formula, symmetry, system, functional, remark, ionization potential [eV]
CdGa4As4S(11-20) surface, R3m, from the bulk band edges, ML-r2SCAN meta-GGA, -, 5.16
KNd2CuSe4(001) surface, Cmcm, from the bulk band edges, ML-r2SCAN meta-GGA, 4f levels left out, 4.85
Y2ScH3O3(001) surface, Imm2, from the bulk band edges, ML-r2SCAN meta-GGA, -, 5.75
K5Li5Sn10Te9Se6, P4/nmm, "(001) surface, from the bulk band edges", ML-HSE06 hybrid DFT, -, 3.54
Ga4Te3S(01-15) surface, R3m, from the bulk band edges, ML-r2SCAN meta-GGA, -, 4.88
Rb2HfTe2Se3S14(011) surface, Immm, from the bulk band edges, ML-r2SCAN+rVV10, -, 5.25
K4ZnAs2, R-3m, "(10-17) surface, from the bulk band edges", ML-HSE06 hybrid DFT, -, 2.83
CdZnO2, P21, "(101) surface, from the bulk band edges", ML-r2SCAN meta-GGA, -, 5.75
CuInFeO4, Cmcm, "(010) surface, from the bulk band edges", ML-HSE06 hybrid DFT, -, 7.87
SrErAl5Ag2S11(011) surface, Pnma, from the bulk band edges, ML-r2SCAN meta-GGA, 4f levels left out, 6.25
BeCdO2(31-1) surface, C2/m, from the bulk band edges, ML-r2SCAN meta-GGA, -, 5.86
Al3Zn3Sb7Se4S5(20-3) surface, C2/m, from the bulk band edges, ML-r2SCAN+rVV10, -, 4.93
C16H10N4O4(010) surface, P-1, from the bulk band edges, ML-HSE06 hybrid DFT, -, 6.13
Rb3Ta3W13S32(10-10) surface, P-6, from the bulk band edges, ML-HSE06 hybrid DFT, -, 4.84
LiPaN2, P2/m, "(001) surface, from the bulk band edges", ML-HSE06 hybrid DFT, -, 3.73
Sr2GeO4, Pnma, "(110) surface, from the bulk band edges", ML-r2SCAN meta-GGA, -, 6.36
Tl2HfS3(100) surface, P21/m, from the bulk band edges, ML-HSE06 hybrid DFT, -, 4.27
Ga2SnSe4(011) surface, Cccm, from the bulk band edges, ML-HSE06 hybrid DFT, -, 6.08
AcAlNpO6(0001) surface, P312, from the bulk band edges, ML-r2SCAN meta-GGA, -, 3.83
NaCoPtO4(101) surface, Pnma, from the bulk band edges, ML-HSE06 hybrid DFT, -, 5.96
ZnB2O(OH)6·2H2O, P-1, "(021) surface, from the bulk band edges", ML-HSE06 hybrid DFT, -, 7.81
Pb2O(OH)I(001) surface, C2/m, from the bulk band edges, ML-r2SCAN meta-GGA, -, 6.00
Ba4PbZr3O12(10-11) surface, Im-3m, from the bulk band edges, ML-HSE06 hybrid DFT, -, 5.68
BaLaAgTe3(011) surface, Cmcm, from the bulk band edges, ML-HSE06 hybrid DFT, -, 5.57